Estimates for ideal, clean interfaces

| Compound | Method | Remark | Interfacial work of separation [J/m2] |
|---|---|---|---|
| Cmcm SrSn(010) on P63/mmc Co(0001) | surrogate r2SCAN+rVV10 | - | 1.67 |
| rhombohedral Ni₃S₂(101̄1)/tetragonal BiOF(001) interface | surrogate r2SCAN+rVV10 | this method failed a lab check: work of separation | 0.5 |
| rhombohedral CuAlO₂(112̄0)/hexagonal WSe₂(0001) interface | surrogate r2SCAN+rVV10 | - | 0.44 |
| rhombohedral RbSmS₂(101̄4)/orthorhombic P₂O₅(100) interface | surrogate r2SCAN+rVV10 | - | 0.32 |
| tetragonal CoPt(001)/kesterite Cu₂ZnSnS₄(100) interface | surrogate r2SCAN+rVV10 | this method failed a lab check: work of separation | 2.74 |
| Ce(001) on VN(001) (rock salt structure) | surrogate r2SCAN+rVV10 | this method has passed no lab check, and failed one on pairs that react | 2.51 |
| C2/c Cu6Sn5(001) on Pna21 CdP2(100) | surrogate r2SCAN+rVV10 | this method failed a lab check: work of separation | 1.15 |
| cubic ScPd₃(111)/cubic PbTiO₃(110) interface | surrogate r2SCAN+rVV10 | this method failed a lab check: work of separation | 1.94 |
| orthorhombic Pt₂Ge₃(001)/cubic GaAs(110) interface | surrogate r2SCAN+rVV10 | this method failed a lab check: work of separation | 1.3 |
| B2 VTc(100)/rock-salt LiH(100) interface | surrogate r2SCAN+rVV10 | this method failed a lab check: work of separation | 1.47 |
| rhombohedral Ba₃Nb₂O₈(0001)/cubic InAs(110) interface | surrogate r2SCAN+rVV10 | - | 0.3 |
| I41md TaAs(001) on I-42m Cu2CdGeTe4(110) | surrogate r2SCAN+rVV10 | this method failed a lab check: work of separation | 2.75 |